Neural-network predictions for known or invented materials (not simulated directly).

Crystal & Space group & Theory & Remark & Result \\
\hline
SiGe(110) covered by LaRh₂ & - & ML-r2SCAN with HSE06 band edges & this method failed a lab check & electron injection barrier 0.71 eV \\
Hf₃BN₅ & P3 & ML-r²SCAN & without LO-TO splitting & top zone-centre optical mode 1113 cm-1 \\